Ca₂AlSiP [P2₁/m], T/K = 300 | ML-r²SCAN | isotopically pure lattice thermal conductivity: 3.22 W/(m K)
Ca₂MnInSNO₂ [P4mm], temperature: 300 | ML-r²SCAN | mean lattice thermal conductivity with one isotope of each element at 300 K by the Boltzmann equation in r2SCAN: 5.8 W/(m K)
CrP₂O₆ [P1̄], T/K = 300 | ML-r2SCAN+U | isotopically pure lattice thermal conductivity: 4.9 W/(m K)
Cu2CdB2O6 [P21/c], at 300 K | ML-r2SCAN+U | isotopically pure lattice thermal conductivity: 2.68 W/(m K)
InMoN3 [R3c], at 300 K | ML-r²SCAN | isotopically pure lattice thermal conductivity: 9.5 W/(m K)
Na₂PdH₄ [P4/mmm], temperature: 300 | ML-r²SCAN | mean lattice thermal conductivity with one isotope of each element at 300 K by the Boltzmann equation in r2SCAN: 3.9 W/(m K)
Ba3Si6O12N2 [R-3], at 300 K | ML-r²SCAN | isotopically pure lattice thermal conductivity: 2.79 W/(m K)
CsCeThAs2P [P1], at 300 K | ML-r2SCAN+rVV10 | isotopically pure lattice thermal conductivity: 2.66 W/(m K)
potassium monouranate [I4/mmm], T/K = 300 | ML-r²SCAN | isotopically pure lattice thermal conductivity: 3.4 W/(m K)
K₂NaFeO₃ [P6₃mc], T/K = 300 | ML-r²SCAN | isotopically pure lattice thermal conductivity: 1.87 W/(m K)
CsKSiAs₂ [Ibam], T/K = 300 | ML-r2SCAN+rVV10 | isotopically pure lattice thermal conductivity: 1.33 W/(m K)
Ca2Y2TeS4 [P-3m1] | ML-r2SCAN+rVV10 | mean lattice thermal conductivity with one isotope of each element at 300 K by the Boltzmann equation in r2SCAN: 5.6 W/(m K)